Surrogate-model predictions

We ran estimated r2SCAN+rVV10 on silicon (110) (Fd-3m) with a praseodymium scandate (100) (Pnma) overlayer and found that its work of separation per unit area is 1.87 J m-2. When thallium hexachloroplatinate (110) (Fm-3m) with a copper indium diselenide (110) (I-42d) overlayer is calculated with estimated r2SCAN+rVV10, the work of separation per unit area is 0.31 J m-2. We ran estimated r2SCAN+rVV10 on thorium diselenide (100) (Pnma) with a titanium diantimonide (101) (I4/mcm) overlayer (remark: this method failed a lab check: work of separation) and found that its work of separation per unit area is 0.9 J m-2. When Fm-3m LaSb(100) on I4/mmm Rb2HgO2(001) is calculated with estimated r2SCAN+rVV10 (remark: this method failed a lab check: work of separation), the work of separation per unit area is 0.2 J m-2.